Throughout this document, values are a machine-learned model's estimates of what the named functional would produce, not calculations or measurements. Some random noise has been added.

Evaluating the segregation energy per dopant atom for an interstitial Ag atom at the interface of amorphous Sc0.6La0.4O1.5 on Si(001) (remark: an idealized interface; a learned potential made the glass) with ML-r2SCAN gives -1.0 eV.
The ML-r2SCAN value of the impurity-modified work of separation for the Ir(111)-on-LaPO4(001) (monazite structure) interface carrying 8.7 O atoms per square nanometre (remark: not checked against measurements) is about 0.2 J/m².
The table lists the ML-HSE06 binding energy (separated minus paired, all defects neutral) for one La atom in place of a host Ge atom with one B atom in place of a host Si atom as its nearest neighbour in SiGe (F-43m) as 1.0 eV.
The ML-HSE06 binding energy of the added interstitial for the Zn_i defect trapped by a vacancy with two Te on neighbouring lattice sites in Ge (Fd-3m) (remark: all defects neutral) is 3.42 eV.
This section concerns an extra Au atom between lattice sites immediately neighbouring Cr on the Si sublattice in SiGe (F-43m), whose binding energy (energy released when two neutral defects form a neutral pair) in ML-HSE06 is about 2.6 eV.
System: the Ge_Si substitutional defect at an interface site in the amorphous Hf0.5Zr0.5O1.45N0.36/Si(001) stack (remark: an idealized interface; a learned potential made the glass); functional: ML-r2SCAN; interface segregation energy (referenced to the dopant inside the semiconductor, negative if the best interface site attracts it): -0.17 eV.
Within the ML-HSE06 approximation, the neutral binding energy (referenced to the two isolated neutral defects, positive if pairing is favoured) for substitutional Cl on the S site next to substitutional Cl on the S site in zinc-blende ZnS takes the value 1.11 eV.
The entry for the Zn-on-Si substitution at the interface of TiB (relaxed from COD 9008946) on Si(001) (remark: an idealized interface) records the ML-r2SCAN segregation energy (minimum dopant energy over interface sites minus its energy within the semiconductor) as -1.6 eV.
Checked the ML-HSE06 neutral binding energy (referenced to the two isolated neutral defects, positive if pairing is favoured) for Te on the O sublattice with the N-on-O substitution as its nearest neighbour in HfZrO4 and got 1.4 eV.
At the ML-HSE06 level, the incremental binding energy (separate cluster and interstitial minus the combined complex, all neutral) for interstitial Co held at a monovacancy with four Zn substituted in its first shell in Si is about 1.6 eV.
For the TiN(001)/MnP-type PtSi(111) boundary decorated with a sheet density of 1.3e15 C atoms per cm² (remark: this method has passed no lab check, and failed one on pairs that react), we find the ML-r2SCAN+rVV10 interfacial work of separation to be 1.3 J/m².
Note that the ML-r2SCAN work of separation for Re(0001) on Mo2C(111) (ζ-Fe2N structure) with S at 0.73 monolayer coverage where the two meet (remark: not checked against measurements) is 1.85 J/m2.
System: a substitutional As atom where Yb (fcc) meets Si(110) (remark: an idealized interface); functional: ML-r2SCAN; energy of segregation (dopant at the optimal interface site minus dopant in the semiconductor): about -1.31 eV.
